Learned estimates of DFT results for possibly hypothetical materials

| Crystal | Space group | Case | Functional | Remark | Ionization energy [eV] |
|---|---|---|---|---|---|
| barium bismuth nitride Ba3BiN | P6_3/mmc, No. 194 | (10-11) slab, from the bulk band edges | ML-HSE06 | - | 2.5 |
| C1 Cs1 N1 S1(1 1 0) slab | Pnma, No. 62 | from the bulk band edges | ML-r2SCAN+rVV10 | - | 5.6 |
| calcium lead selenide Ca2PbSe3 | Immm, No. 71 | (0 0 1) slab, from the bulk band edges | ML-HSE06 | - | 4.8 |
| rubidium yttrium beryllium fluoride RbYBe2F8 | C2/m, No. 12 | (0 0 1) slab, from the bulk band edges | ML-r²SCAN | - | 8.0 |
| zinc oxide ZnO | Fm-3m, No. 225 | (2 1 1) slab, from the bulk band edges | ML-HSE06 | - | 6.6 |
| rubidium sodium technetium chloride RbNaTcCl6 | P-31c, No. 163 | (10-10) slab, from the bulk band edges | ML-r2SCAN+rVV10 | - | 6.5 |
| GaAlSiO4 | Pna21 | (110) surface, from the bulk band edges | ML-r²SCAN | - | 6.5 |
| B2 Fe2 O5(1 0 -2) slab | P-1, No. 2 | from the bulk band edges | ML-HSE06 | - | 5.3 |
| C18H28F4La4O10S2Zn(0 1 0) slab | P-1, No. 2 | from the bulk band edges | ML-r2SCAN+rVV10 | - | 5.8 |
| Tl2MgB4O10 | P21/c | (001) surface, from the bulk band edges | ML-HSE06 | - | 8.2 |
| barium titanium hafnium oxide BaTiHf3O9 | P-6c2, No. 188 | (10-12) slab, from the bulk band edges | ML-HSE06 | - | 7.6 |
| B1 N2 Sc1(1 -1 0) slab | P-1, No. 2 | from the bulk band edges | ML-HSE06 | - | 5.5 |
| AgHfCl5 | Immm | (001) surface, from the bulk band edges | ML-r²SCAN | - | 7.0 |
| Cs2 Mn1 Si1 Te4(0 1 1) slab | Fddd, No. 70 | from the bulk band edges | ML-r2SCAN+rVV10 | - | 3.9 |
| In1 S2 Sb1 Se1(01-18) slab | R3m, No. 160 | from the bulk band edges | ML-r2SCAN+rVV10 | - | 5.5 |
| O3 Se1(01-12) slab | R-3c, No. 167 | from the bulk band edges | ML-r²SCAN | - | 9.8 |
| terbium molybdenum nitride TbMoN3 | C2/c, No. 15 | (0 1 0) slab, from the bulk band edges | ML-r²SCAN | 4f levels left out | 6.3 |
| cadmium yttrium oxide Cd3Y4O9 | P-1, No. 2 | (1 0 0) slab, from the bulk band edges | ML-HSE06 | - | 6.2 |
| Ca1 Ge1 O8 P2(1 1 -2) slab | C2/m, No. 12 | from the bulk band edges | ML-r²SCAN | - | 8.3 |
| KNd(SO4)2 | P-1 | (001) surface, from the bulk band edges | ML-r²SCAN | 4f levels left out | 7.9 |
| P4 S3 Se4 Tl6(1 1 0) slab | Pmna, No. 53 | from the bulk band edges | ML-r²SCAN | - | 5.0 |
| barium niobium oxide Ba4Nb2O9 | P6_3/m, No. 176 | (10-10) slab, from the bulk band edges | ML-r²SCAN | - | 4.0 |
| barium beryllium tantalum oxide Ba3BeTa2O9 | P-3m1, No. 164 | (0001) slab, from the bulk band edges | ML-r²SCAN | - | 4.7 |
| Sr4CaO5 | P63/mmc | (10-12) surface, from the bulk band edges | ML-HSE06 | - | 4.2 |